InP0.0625Sb0.9375/Zn0.25Cd0.75Se on Zn0.5Mg0.5Te(110) by ML-HSE06 with spin–orbit coupling (remark: this method failed a lab check) -> valence band step from Zn$_{0.25}$Cd$_{0.75}$Se to InP$_{0.0625}$Sb$_{0.9375}$ 1.51 eV
interface of GaAsSb (Sb content 68.75%) with InGaP (In content 62.5%), (001) orientation, at the in-plane lattice constant of GaAs$_{0.125}$P$_{0.875}$ by ML-HSE06 with spin–orbit coupling (remark: this method failed a lab check) -> valence band step from In$_{0.625}$Ga$_{0.375}$P to GaAs$_{0.3125}$Sb$_{0.6875}$ 1.32 eV
interface of InGaAs (In content 12.5%) with InAlAs (In content 6.25%), (001) orientation, at the in-plane lattice constant of In$_{0.3125}$Al$_{0.6875}$P by ML-HSE06 with spin–orbit coupling (remark: this method failed a lab check) -> valence band step from In$_{0.0625}$Al$_{0.9375}$As to In$_{0.125}$Ga$_{0.875}$As 0.57 eV
Al0.9375Ga0.0625As/In0.625Al0.3125Ga0.0625P on GaSb(110) by ML-HSE06 with spin–orbit coupling (remark: this method failed a lab check) -> valence band step from In$_{0.625}$Al$_{0.3125}$Ga$_{0.0625}$P to Al$_{0.9375}$Ga$_{0.0625}$As 0.10 eV
interface of In$_{0.8125}$Ga$_{0.1875}$As$_{0.875}$Sb$_{0.125}$ with GaAsSb (Sb content 56.25%), (001) orientation, at the in-plane lattice constant of GaSb by ML-HSE06 with spin–orbit coupling (remark: this method failed a lab check) -> valence band step from GaAs$_{0.4375}$Sb$_{0.5625}$ to In$_{0.8125}$Ga$_{0.1875}$As$_{0.875}$Sb$_{0.125}$ -0.33 eV
interface of In$_{0.5}$Ga$_{0.5}$As$_{0.9375}$Sb$_{0.0625}$ with In$_{0.25}$Ga$_{0.75}$As$_{0.3125}$P$_{0.6875}$, (110) orientation, at the in-plane lattice constant of GaAs by ML-HSE06 with spin–orbit coupling (remark: this method failed a lab check) -> valence band step from In$_{0.25}$Ga$_{0.75}$As$_{0.3125}$P$_{0.6875}$ to In$_{0.5}$Ga$_{0.5}$As$_{0.9375}$Sb$_{0.0625}$ 0.62 eV
interface of InAsP (P content 81.25%) with Hg$_{0.1875}$Cd$_{0.8125}$Se$_{0.25}$Te$_{0.75}$, (001) orientation, at the in-plane lattice constant of CdTe by ML-HSE06 with spin–orbit coupling (remark: this method failed a lab check) -> valence band step from Hg$_{0.1875}$Cd$_{0.8125}$Se$_{0.25}$Te$_{0.75}$ to InAs$_{0.1875}$P$_{0.8125}$ 0.12 eV
interface of In$_{0.125}$Al$_{0.6875}$Ga$_{0.1875}$N with InAlN (In content 37.5%), (0001) orientation, at the in-plane lattice constant of Mg$_{0.0625}$Zn$_{0.9375}$O by ML-HSE06 with spin–orbit coupling (remark: this method failed a lab check) -> valence band step from In$_{0.375}$Al$_{0.625}$N to In$_{0.125}$Al$_{0.6875}$Ga$_{0.1875}$N -0.29 eV
interface of AlGaAs (Al content 6.25%) with ZnSeTe (Te content 25%), (001) orientation, at the in-plane lattice constant of GaAs by ML-HSE06 with spin–orbit coupling (remark: this method failed a lab check) -> valence band step from ZnSe$_{0.75}$Te$_{0.25}$ to Al$_{0.0625}$Ga$_{0.9375}$As 0.41 eV
interface of InGaAs (In content 37.5%) with GaAsSb (Sb content 56.25%), (001) orientation, at the in-plane lattice constant of InP by ML-HSE06 with spin–orbit coupling (remark: this method failed a lab check) -> valence band step from GaAs$_{0.4375}$Sb$_{0.5625}$ to In$_{0.375}$Ga$_{0.625}$As -0.38 eV
interface of InAlAs (In content 18.75%) with AlGaAs (Al content 6.25%), (001) orientation, at the in-plane lattice constant of In$_{0.625}$Al$_{0.375}$As by ML-HSE06 with spin–orbit coupling (remark: this method failed a lab check) -> valence band step from Al$_{0.0625}$Ga$_{0.9375}$As to In$_{0.1875}$Al$_{0.8125}$As -0.49 eV
interface of AlAs with AlAs, (001) orientation, at the in-plane lattice constant of GaAs by ML-HSE06 with spin–orbit coupling (remark: this method failed a lab check) -> valence band step from the second layer to the first layer 0.00 eV
interface of GaAs with In$_{0.125}$Al$_{0.75}$Ga$_{0.125}$P$_{0.8125}$Sb$_{0.1875}$, (001) orientation, at the in-plane lattice constant of InAs by ML-HSE06 with spin–orbit coupling (remark: this method failed a lab check) -> valence band step from In$_{0.125}$Al$_{0.75}$Ga$_{0.125}$P$_{0.8125}$Sb$_{0.1875}$ to GaAs 0.38 eV
interface of CdSSe (Se content 62.5%) with Al$_{0.1875}$Ga$_{0.8125}$As$_{0.5625}$Sb$_{0.4375}$, (001) orientation, at the in-plane lattice constant of GaAs by ML-HSE06 with spin–orbit coupling (remark: this method failed a lab check) -> valence band step from Al$_{0.1875}$Ga$_{0.8125}$As$_{0.5625}$Sb$_{0.4375}$ to CdS$_{0.375}$Se$_{0.625}$ -1.33 eV
Si0.125Ge0.875/In0.125Ga0.875P on GaP(001) by ML-HSE06 with spin–orbit coupling (remark: this method failed a lab check) -> valence band step from In$_{0.125}$Ga$_{0.875}$P to Si$_{0.125}$Ge$_{0.875}$ 1.09 eV
GaAs0.5Sb0.5/GaAs0.375Sb0.625 on GaAs0.3125Sb0.6875(001) by ML-HSE06 with spin–orbit coupling (remark: this method failed a lab check) -> valence band step from GaAs$_{0.375}$Sb$_{0.625}$ to GaAs$_{0.5}$Sb$_{0.5}$ -0.05 eV